crystal; functional; remark; valence band offset ΔEv (positive if lower in the second layer) [eV]
In0.125Ga0.875As0.25Sb0.75/In0.25Ga0.75As0.0625Sb0.9375 on InP(001); ML-HSE06 + SOC; this method failed a lab check; -0.2
In0.75Al0.25As0.5625P0.4375/ZnSe on In0.375Al0.625As(001); ML-HSE06 + SOC; this method failed a lab check; 0.5
In0.8125Ga0.1875As–In0.4375Al0.375Ga0.1875As heterointerface on a (001) GaSb substrate; ML-HSE06 + SOC; this method failed a lab check; 0.1
Al0.875Ga0.125As0.625P0.375–In0.1875Al0.8125As0.6875Sb0.3125 heterointerface on a (110) Ge substrate; ML-HSE06 + SOC; this method failed a lab check; -0.9
In0.875Al0.125As–In0.25Ga0.75P heterointerface on a (001) GaAs substrate; ML-HSE06 + SOC; this method failed a lab check; 0.6
Zn0.375Cd0.625Se–In0.875Al0.125As heterointerface on a (001) InP substrate; ML-HSE06 + SOC; this method failed a lab check; -0.8
Si0.59375Ge0.28125Sn0.125–In0.0625Al0.9375As heterointerface on a (110) Ge substrate; ML-HSE06 + SOC; this method failed a lab check; 0.8
In0.4375Al0.0625Ga0.5As0.5P0.5–In0.0625Al0.625Ga0.3125As heterointerface on a (001) InP substrate; ML-HSE06 + SOC; this method failed a lab check; 0.1
Si0.15625Ge0.84375–Sn0.40625Ge0.59375 heterointerface on a (001) Si0.375Ge0.625 substrate; ML-HSE06 + SOC; this method failed a lab check; -0.5
MgS0.875Te0.125–In0.125Ga0.875As0.25P0.75 heterointerface on a (110) InP substrate; ML-HSE06 + SOC; this method failed a lab check; -1.4
In0.25Ga0.75As0.25Sb0.75–InAs0.4375P0.5625 heterointerface on a (001) InP substrate; ML-HSE06 + SOC; this method failed a lab check; 0.9
In0.5625Ga0.4375P/Al0.6875Ga0.3125As on Ge(110); ML-HSE06 + SOC; this method failed a lab check; -0.1
In0.3125Al0.3125Ga0.375As0.4375Sb0.5625/In0.4375Al0.5625P0.625Sb0.375 on GaAs0.125Sb0.875(001); ML-HSE06 + SOC; this method failed a lab check; 0.3
AlAs0.5625Sb0.4375/GaAs0.625Sb0.375 on Zn0.75Cd0.25Se(001); ML-HSE06 + SOC; this method failed a lab check; -0.4
In0.8125Ga0.1875As–In0.1875Al0.6875Ga0.125As heterointerface on a (001) In0.5Al0.5As substrate; ML-HSE06 + SOC; this method failed a lab check; 0.4
In0.4375Ga0.5625As0.3125P0.6875–In0.5625Ga0.4375As0.375P0.625 heterointerface on a (110) Ge substrate; ML-HSE06 + SOC; this method failed a lab check; -0.1
In0.8125Al0.1875As0.875P0.125–ZnS0.6875Te0.3125 heterointerface on a (001) Zn0.25Mg0.75S substrate; ML-HSE06 + SOC; this method failed a lab check; 0.7
In0.3125Ga0.6875As–In0.3125Al0.6875P heterointerface on a (001) InP substrate; ML-HSE06 + SOC; this method failed a lab check; 0.6
Si0.875Sn0.125–Si0.875Ge0.09375Sn0.03125 heterointerface on a (001) Ge substrate; ML-HSE06 + SOC; this method failed a lab check; 0.0
In0.5Ga0.5P–GaP heterointerface on a (001) InP substrate; ML-HSE06 + SOC; this method failed a lab check; -0.2
GaAs0.375Sb0.625–In0.8125Al0.1875As0.9375P0.0625 heterointerface on a (001) GaP substrate; ML-HSE06 + SOC; this method failed a lab check; 0.7
GaSb–In0.8125Ga0.1875As0.875Sb0.125 heterointerface on a (001) InAs substrate; ML-HSE06 + SOC; this method failed a lab check; 0.4
In0.9375Al0.0625As0.625P0.375–InAs0.375P0.625 heterointerface on a (001) InP substrate; ML-HSE06 + SOC; this method failed a lab check; 0.1
GaAs0.125P0.625Sb0.25/GaAs0.8125P0.125Sb0.0625 on GaAs(001); ML-HSE06 + SOC; this method failed a lab check; 0.0
GaAs0.4375P0.4375Sb0.125/In0.0625Ga0.9375As on ZnSe(001); ML-HSE06 + SOC; this method failed a lab check; 0.0
Al0.1875Ga0.8125As–In0.5Al0.5As0.125P0.875 heterointerface on a (001) GaAs substrate; ML-HSE06 + SOC; this method failed a lab check; 0.6
GaAs0.125P0.875/GaAs0.0625P0.9375 on GaP(001); ML-HSE06 + SOC; this method failed a lab check; 0.1
In0.25Ga0.75Sb–InP0.3125Sb0.6875 heterointerface on a (001) In0.125Al0.875Sb substrate; ML-HSE06 + SOC; this method failed a lab check; 0.1
Si0.28125Ge0.71875/Si0.59375Ge0.40625 on Si0.75Ge0.25(001); ML-HSE06 + SOC; this method failed a lab check; 0.3
In0.25Al0.6875Ga0.0625N–Al0.625Ga0.375N heterointerface on a (0001) AlN substrate; ML-HSE06 + SOC; this method failed a lab check; 0.4
In0.1875Ga0.8125As–ZnS0.25Se0.0625Te0.6875 heterointerface on a (110) AlAs0.4375P0.5625 substrate; ML-HSE06 + SOC; this method failed a lab check; 0.2
Al0.125Ga0.875As/Al0.625Ga0.375As0.125P0.875 on GaAs(001); ML-HSE06 + SOC; this method failed a lab check; 0.6